Calculated results with some random noise added

zinc-blende GaP (space group F-43m), S on P's site next to a vacancy of Ga
functional: approximate HSE06
remark: v_Ga can rearrange into a lower defect
pair binding energy (S_P(+1) + v_Ga(-1) → S_P–v_Ga(0)): 1.43 eV

monoclinic HfO2 (space group P21/c), Al on Hf's site next to Si on Hf's site
functional: approximate HSE06
remark: some electrons of Al_Hf–Si_Hf(-3) may be the host's own; some electrons of Si_Hf(-2) may be the host's own
binding energy (positive if they attract) (Al_Hf(-1) + Si_Hf(-2) → Al_Hf–Si_Hf(-3)): -0.23 eV

Sc2O3 (space group Ia-3), interstitial phosphorus diffusion, bixbyite, charge -1
functional: approximate HSE06
migration enthalpy (in all three dimensions): 0.97 eV

wurtzite GaN (space group P63mc), C on N's site next to P on N's site
functional: approximate HSE06
binding energy (positive if they attract) (C_N(0) + P_N(0) → C_N–P_N(0)): 0.75 eV

quartz (SiO2) (space group P3221), fluorine atom at an interstitial site beside substitutional carbon on the oxygen sublattice
functional: approximate HSE06
remark: C_O–F_i can rearrange into a lower defect; F_i can rearrange into a lower defect
binding energy with pair and constituents neutral: 4.76 eV

HfZrO4 (space group Pc), substitutional Sr on the Hf site directly beside the Sr-on-Hf substitution, an ordered alloy
functional: approximate HSE06
remark: the host may rearrange around Sr_Hf–Sr_Hf(+1); a lower state of Sr_Hf–Sr_Hf(+1) may be missing; the host may rearrange around Sr_Hf(+2)
binding energy for E_F pinned at the host's own trapped hole's level: -0.06 eV

4H-SiC, C replacing a Si atom paired with an extra, interstitial H atom
functional: approximate HSE06
binding energy (positive if they attract) (C_Si(0) + H_i(0) → C_Si–H_i(0)): 2.47 eV

β-Ga2O3 (space group C2/m), Si_Ga-O_i complex
functional: approximate HSE06
ε(+1/-1) referenced to the valence band edge: 2.8 eV

diamond cubic Si (space group Fd-3m), aluminum atom occupying a silicon site paired with boron on the silicon site
functional: approximate HSE06
remark: Al_Si–B_Si(0) may not be converged
neutral complex dissociation energy: 0.5 eV

hexagonal BN, nearest-neighbour configuration of Mg substituting for B and the V_B defect
functional: approximate HSE06
remark: Mg_B–v_B(-3) may not be converged; Mg_B–v_B can rearrange into a lower defect; v_B can rearrange into a lower defect
reaction energy gain for Mg_B(-1) + v_B(-2) → Mg_B–v_B(-3): 0.83 eV

wurtzite AlN, one Ga atom in place of a host Al atom adjacent to one Be atom in place of a host Al atom
functional: approximate HSE06
0/-1 level, VBM-referenced: 1 eV

ZrSiO4 (space group I41/amd), In interstitial in charge state +3, zircon-type
functional: approximate r2SCAN
migration barrier (along [0 0 1]): 0.28 eV

wurtzite BeO, first-neighbour pair formed by a single Li atom replacing Be and the Li-on-Be substitution
functional: approximate HSE06
fixed-charge binding energy for Li_Be(-1) + Li_Be(0) → Li_Be–Li_Be(-1): 0.33 eV

rhombohedral LaAlO3 (space group R-3c), vacancy of Al next to interstitial H
functional: approximate HSE06
remark: the host may rearrange around v_Al–H_i(0)
E_B (neutral): 6.22 eV

diamond, O occupying one C site and O on the C sublattice side by side
functional: approximate HSE06
thermodynamic 0/-1 level above the valence band: 3.96 eV

α-Al2O3 (space group R-3c), first-neighbour pair formed by substitutional Mg on the Al site and Zr substituting for Al
functional: approximate HSE06
0/-1 thermodynamic level below the CBM: 1.02 eV